Estimates for ideal, clean interfaces

According to ML-predicted r2SCAN+rVV10, Na(110)/C49-type TiSi₂(111) (remark: this method has passed no lab check, and failed one on pairs that react) has a W_sep of 1.21 J/m2.
According to ML-predicted r2SCAN+rVV10, Ti₂InN(0001) on top of FePd(001) has a W_sep of 4.64 J/m2.